Estimated by a model fitted to DFT

| Formula | Functional | Remark | Result |
|---|---|---|---|
| Pm-3m KMgF3(110) on R-3m NaN3(11-20) | estimated r2SCAN+rVV10 | - | separation work 0.67 J m-2 |
| I4₁/amd YSi₂(103)/F4̄3m SiGe(110) interface | estimated r2SCAN+rVV10 | this method failed a lab check: work of separation | separation work 1.65 J m-2 |
| I4/mcm CuAl₂(110)/P6/mmm NbB₂(0001) interface | estimated r2SCAN+rVV10 | - | separation work 4.09 J m-2 |
| Ni(111)/TiO2-terminated BaTiO₃(001) interface | estimated r2SCAN+rVV10 | this method failed a lab check: a work of adhesion's change between two substrates | ideal work of separation (W_sep) 1.8 J m-2 |
| Fm3̄m LaSb(100)/P4₂/mnm TiO₂(100) interface | estimated r2SCAN+rVV10 | this method failed a lab check: work of separation | separation work 1.07 J m-2 |
| Fm3̄m Cu(111)/Pna2₁ ZnSiN₂(100) interface | estimated r2SCAN+rVV10 | this method failed a lab check: work of separation | separation work 2 J m-2 |
| Ca(001)/β-gallia-type Al₂O₃(100) interface | estimated r2SCAN+rVV10 | this method failed a lab check: a work of adhesion's change between two substrates | ideal work of separation (W_sep) 0.44 J m-2 |
| Fm3̄m NaI(100)/P6₃/m PrBr₃(112̄0) interface | estimated r2SCAN+rVV10 | - | separation work 0.15 J m-2 |
| Fm3̄m PtIn₂(111)/P4₂/mnm RuO₂(100) interface | estimated r2SCAN+rVV10 | - | separation work 1.23 J m-2 |
| Pm3̄m VTc(100)/Pm3̄m SrTl(100) interface | estimated r2SCAN+rVV10 | - | separation work 2.56 J m-2 |
| P6̄m2 WC(101̄1)/C2/c ZnSiO₃(100) interface | estimated r2SCAN+rVV10 | this method failed a lab check: work of separation | separation work 2.13 J m-2 |
| Fm3̄m Rh(110)/Fm3̄m Ir(111) interface | estimated r2SCAN+rVV10 | - | separation work 4.71 J m-2 |
| P-62m Pt2Ge(10-10) on I41/amd LuPO4(100) | estimated r2SCAN+rVV10 | this method failed a lab check: work of separation | separation work 0.6 J m-2 |
| P6₃/mmc Ti₃SiC₂(101̄2)/P4₂/mnm ZnF₂(100) interface | estimated r2SCAN+rVV10 | this method failed a lab check: work of separation | separation work 2.13 J m-2 |
| Fd3̄m LiGa(110)/P4/mmm TiAlN₂(001) [rock salt (100)] interface | estimated r2SCAN+rVV10 | - | separation work 1.51 J m-2 |
| Ce(111)/CaTiO₃(001) interface | estimated r2SCAN+rVV10 | this method failed a lab check: a work of adhesion's change between two substrates | ideal work of separation (W_sep) 1.79 J m-2 |
| Fm3̄m Ir(100)/C2/m Ga₂O₃(100) interface | estimated r2SCAN+rVV10 | this method failed a lab check: work of separation | separation work 1.05 J m-2 |
| Fm3̄m Pt(111)/P3̄m1 CaMg₂As₂(0001) interface | estimated r2SCAN+rVV10 | this method failed a lab check: work of separation | separation work 2.21 J m-2 |
| R-3m Sb(0001) on Im-3m K(110) | estimated r2SCAN+rVV10 | - | separation work 0.68 J m-2 |
| Pnma Sr₂Ge(001)/P2₁/c Sr₂B₂O₅(001) interface | estimated r2SCAN+rVV10 | - | separation work 0.94 J m-2 |
| Cmc2₁ Cs₂S₃(110)/R3̄m NaLuS₂(101̄4) interface | estimated r2SCAN+rVV10 | - | separation work 0.4 J m-2 |
| Pm-3m SrHg(111) on P4/nmm PrOI(001) | estimated r2SCAN+rVV10 | this method failed a lab check: work of separation | separation work 0.34 J m-2 |
| Pm3̄m TmAu(110)/Pnnm RuP₂(001) interface | estimated r2SCAN+rVV10 | this method failed a lab check: work of separation | separation work 3.09 J m-2 |
| Fm3̄m Au(110)/I4/mmm Sm₂O₂Te(102) interface | estimated r2SCAN+rVV10 | this method failed a lab check: work of separation | separation work 1.23 J m-2 |